{"formula": "sodium lanthanum disulfide (NaLaS2)", "sg": "No. 12", "xc": "ML-HSE06 hybrid DFT", "electronic part of the relative permittivity (εel)": 4.68}
{"formula": "SnTiNbTc", "sg": "F-43m", "xc": "ML-DFT (PBEsol)", "bulk modulus K [GPa]": 186}
{"formula": "Ti2NbWO8 (titanium niobium tungsten oxide)", "sg": "No. 10", "case": "uranium-for-titanium substitution", "xc": "ML-r2SCAN+rVV10 with HSE06 band edges", "remark": "further charges may be stable", "(1-/0) defect level above the top of the valence band [eV]": 1.05}
{"formula": "Hf3Sn4Mo3Se16 (hafnium tin molybdenum selenide)", "sg": "No. 156", "case": "(10-13)-oriented surface, from the bulk band edges", "xc": "ML-HSE06 hybrid DFT", "ionisation energy [eV]": 5.19}
{"formula": "Tl(10-10)–monolayer ZrSe2 interface", "xc": "ML-r2SCAN+rVV10", "unrelaxed work of adhesion [J m⁻²]": 0.54}
{"formula": "ZnO–In2O3–WO3 glass (76.2 mol% ZnO, 19 mol% In2O3, 4.8 mol% WO3)", "xc": "ML-r2SCAN meta-GGA", "remark": "a learned potential made the glass", "static relative permittivity εr": 14.9}
{"formula": "BaSbO3", "sg": "No. 221", "xc": "ML-r2SCAN+rVV10", "estimated band gap [eV]": 0.00}
{"formula": "Cr4Ga3PC2", "sg": "No. 123", "xc": "ML-r2SCAN meta-GGA", "mean linear CTE at 300 K [ppm/°C]": 11.3}
{"formula": "amorphous Ge24Si18Ga8Te37S13", "xc": "an ML model of a learned potential", "volumetric mass density [g/cm^3]": 4.35}
{"formula": "diterbium trioxide (Tb2O3)", "sg": "No. 15", "xc": "ML-HSE06 hybrid DFT", "remark": "4f levels left out", "estimated band gap [eV]": 5.50}
{"formula": "Ag(111) on La2SiO5(−101) (X1 oxyorthosilicate structure)", "xc": "ML-r2SCAN+rVV10", "remark": "this method failed a lab check", "interface separation energy [J m⁻²]": 0.70}
{"formula": "copper indium selenide (CuInSe2)", "sg": "No. 122", "case": "tin-for-indium substitution", "xc": "ML-r2SCAN with HSE06 band edges", "remark": "further charges may be stable", "(0/1+) defect level above the top of the valence band [eV]": 0.79}